Estimates, from a fitted model

Columns: ML-estimated elastic constant C44 [gigapascals]; ML-estimated Debye temperature Θ_D [kelvin]; ML-estimated bulk modulus [gigapascals]
Nb₀.₁₉₀₅Hf₀.₅₇₁₅B₂ (P6/mmm, no. 191): 226 735 245
MnBaF₆: 19.6 292 47.9
Mo₃Sb₁.₈₄Te₅.₁₆: 29.9 205 49.8
K₃GdH₆ (Fm3̄m, no. 225): 11.6 302 22.9
Nb₀.₉₂Zr₀.₀₈: 19.3 253 165
PbCa₀.₄Nb₀.₆O₃: 55 320 87
Sm₂SO₆: 54 398 122
MgNi₆Y₁₂: 22.8 235 56
Ni₂SiPb: 60 265 121
DyNiZn: 43.5 258 84
LaCu: 17.0 170 47.5
Tl₂SeBr₆: 10.4 124 19.3
Cu₀.₃Pd₀.₇: 81 296 175
MoAlCr: 117 548 181
Pr₆Mn₂₃: 43.7 278 72
MnNiN₃: 59 491 122
CaRhIn₅: 34.3 233 67
FeO₅ScTl₂: 41.4 304 104
EuTi0.99Nb0.01O3: 109 539 188
HoVS₄: 22.5 268 61
RbP₄F₁₃: 5.8 190 9.1
NaSGa₂: 20.9 279 35.6
Ni₃Rh: 122 428 201
LuNi₂B₂N: 71 390 207
CsNbS₃: 11.1 184 21.8
F: 1.66 157 4.01
CaLi₆S₄: 32.9 506 44.7
Sn₂P: 27.1 248 53
PdVDy: 30.5 211 103
SrAl: 24.5 271 32.3
Al₀.₈Co₆.₃₂W₀.₈₂₇₂Hf₀.₀₅₂₈: 156 444 207
KLiZn₂O₃: 37.4 425 82